# Machine-learning estimates (not calculations)

compound; symmetry; case; functional; remark; result
orthorhombic calcium zirconate (010)/cubic lanthanum aluminate (110) heterointerface; -; -; ML-r2SCAN+rVV10 with HSE06 band edges; -; valence-band offset (film minus the substrate) -0.09 eV
Ir3V in contact with a-Al2O3; -; -; ML-r2SCAN meta-GGA; "a learned potential made the glass; this method failed a lab check"; effective workfunction Φ_eff 4.76 eV
monolayer SnSe2 on TiN(100); -; -; ML-r2SCAN+rVV10; -; work per unit area to rigidly separate the interface 1.16 J/m2
Al15.2Ti14.5Ta3.5Si2.1O64.7 glass; -; -; an ML model of a learned potential; -; mass density ρm 4.08 g/cc
Y3BiO6; I41/acd; -; ML-r2SCAN+rVV10; -; bulk modulus B0 129 GPa
Y2ScRh3; Cmmm; -; ML-r2SCAN meta-GGA; -; estimated E_gap 0.00 eV
gallium vanadate; Cmcm; gallium vacancy (Vac_Ga), defect formation energy minimized over growth conditions; ML-r2SCAN with HSE06 band edges; further charges may be stable; formation energy with the Fermi level at midgap 3.93 eV
Ta(Hg) alloy at 650 K; -; -; ML-r2SCAN meta-GGA; -; Gibbs free energy of grain boundary segregation -0.49 eV